1. BaY₂O₄ (barium yttrium oxide) (space group Pnma), migration of the oxygen vacancy, ion charge: -2, path: the easiest: ML-HSE06 on a learned potential's paths migration barrier 0.6 eV
2. Na₂Se₅ (space group C2/m), (100)-oriented surface: ML-DFT-r2SCAN surface energy 0.2 J/m2
3. SrPbS₄ (space group I4): ML-r²SCANh formation energy -1.0 eV/atom
4. amorphous Hf44Si24Zr17P15 oxide: ML-r²SCAN+rVV10 (remark: a learned potential made the glass) density 5.7 g/cm³
5. InSe (space group R3m), F on Se's site: ML-DFT-HSE06 (remark: further charges may be stable) transition level above valence band (+1/0) 0.9 eV
6. ZrCr₄B₃O₁₂ (space group R3): ML-DFT-HSE06 electronic permittivity 4.3
7. PaRu₃ (space group P6₃/mmc): ML-PBEsol + SOC phonon-limited resistivity at 300 K 54 μΩ cm
8. ZnGeO₃ (zinc metagermanate) (space group R3c), substitutional promethium impurity at the germanium site: ML-DD-RSH-CAM (remark: further charges may be stable; 4f levels left out) transition level above valence band (+1/0) 0.9 eV
9. Pt7InSb2 (space group I4/mmm), (001) surface: ML-DFT-r2SCAN work function 4.8 eV
10. H₂BOF₃·H₂O (space group P2₁/c): ML-r²SCAN+rVV10 predicted band gap 7.7 eV
11. Sc₄Mn₂₄Si₁₁C₄ (space group R3̄m): ML-DFT-r2SCAN plasma frequency 1.4 eV
12. Zr₃Si₂ in contact with 6H-SiC(0001): ML-r²SCAN with HSE06 band edges (remark: this method failed a lab check) electron barrier 0.7 eV
13. HfBi (space group Cmcm), (010)-oriented surface: ML-RPBE adsorption energy of H by RPBE -0.9 eV
14. LiAuO₂ (space group R3̄m): ML-DFT-r2SCAN (remark: without LO-TO splitting) highest zone-center phonon frequency 600 cm-1
15. β-Al0.5In0.25Ga1.25O3/β-Al1.5In0.5O3 on β-Al1.25In0.5Ga0.25O3(001): an ML model of a dielectric-dependent hybrid + SOC (remark: this method failed a lab check) electron barrier from the first layer into the second 0.6 eV
16. ZrCu₅ in contact with 4H-SiC(0001̄): ML-DFT-r2SCAN interface energy 1.4 J/m²
17. Cs₁₂Sr₄Cd₄GeTe₁₂ (space group I23): ML-DFT-r2SCAN formation energy -1.2 eV/atom
18. NdZnB₅O₁₀ (space group P2₁/c): ML-DFT-r2SCAN electronic permittivity by r2SCAN 3.2
19. FeSb₃O₆ (space group P6₃/mmc): ML-r²SCAN+U and HSE06 static dielectric constant 18
20. a-Si₀.₉Nb₀.₁O₁.₄₉N₀.₃₇/SiGe interface: ML-r²SCAN with hybrid band edges (remark: a learned potential made the glass; this method failed a lab check) electron barrier 2.2 eV
21. Te₄₇As₃₃La₂₀ glass: ML-r²SCAN+D3 (remark: a learned potential made the glass) predicted gap without tail states 1.4 eV
22. Mg₂AuTaS₆ (space group P2₁/m), (121̄)-oriented surface: ML-DFT-r2SCAN ionization energy 6.1 eV
23. Hf₅TaRu₆ (space group Immm), (001)-oriented surface: ML-DFT-r2SCAN surface energy 2.4 J/m2
24. Mg₂CdP₂ (space group I4̄2d): ML-DFT-HSE06 electronic permittivity 7.9
25. FeSe₂ (iron diselenide) (space group P2₁/c): ML-DFT-HSE06 electronic permittivity 15
26. YGa₂ in contact with AlGaN₂(101̄0): ML-DFT-r2SCAN interface energy 1.0 J/m²
27. Cs₂KPa₂O₇ (space group I4/mmm), (116)-oriented surface: ML-DFT-r2SCAN work function 4.6 eV
28. Ni₄O (space group C2/c): ML-DFT-r2SCAN predicted band gap 0.0 eV
29. Al₀.₆₈₇₅Ga₀.₃₁₂₅As₀.₅P₀.₅/In₀.₃₇₅Al₀.₆₂₅P, (001) orientation, at the in-plane lattice constant of GaAs: ML-HSE06 + SOC (remark: this method failed a lab check) hole barrier from the first layer into the second 0.3 eV
30. Sr₂ScCrRuO₇ (space group P1̄): ML-DFT-r2SCAN formation energy -2.7 eV/atom
31. Ca₅Cd₅Bi₆Sb₄ (space group I4/mmm), (107)-oriented surface: ML-DFT-r2SCAN surface energy 0.5 J/m2
32. Rb₂MnSe₂F₂ (space group P4̄m2): ML-DFT-r2SCAN (remark: without LO-TO splitting) highest zone-center phonon frequency 403 cm-1